Rough figures, taken from calculations and perturbed at random

Q: What does approximate HSE06 give for Sc replacing Si neighboring S replacing C in 4H-silicon carbide (remark: at or just beyond a band edge in HSE06)?
A: The charge-state transition level (1+/1−) under the CBM is 0.38 eV.

Task: estimate the approximate HSE06 result for a vacant Al site neighboring Hf replacing Al in rhombohedral LAO (remark: the host may rearrange around Hf_Al–v_Al(+2); the host may rearrange around Hf_Al–v_Al(+1)).
Answer: charge-state transition level (2+/1+) under the CBM 4.21 eV

Q: What does approximate HSE06 give for a vacant Ga site neighboring Mg replacing Ga in GaAs (gallium(III) arsenide) (remark: Mg_Ga–v_Ga can rearrange into a lower defect)?
A: The charge-state transition level (2−/3−) under the CBM is 0.13 eV.

Q: What does approximate HSE06 give for Mg replacing Hf neighboring Ca replacing Hf in monoclinic hafnia (remark: the host may rearrange around Ca_Hf–Mg_Hf(0); the host may rearrange around Ca_Hf–Mg_Hf(-2))?
A: The charge-state transition level (0/2−) under the CBM is 4.3 eV.

Q: What does approximate HSE06 give for Ti replacing Si neighboring Si on the N site in beta-silicon nitride?
A: The charge-state transition level (1+/0) under the CBM is 3.36 eV.

Task: estimate the approximate HSE06 result for Sn replacing Ga neighboring Mn replacing Ga in GaN (gallium(III) nitride).
Answer: charge-state transition level (2+/1+) under the CBM 2.54 eV

Task: estimate the approximate HSE06 result for an interstitial H atom neighboring F replacing O in wurtzite beryllia (P6₃mc).
Answer: charge-state transition level (0/2−) under the CBM 1.31 eV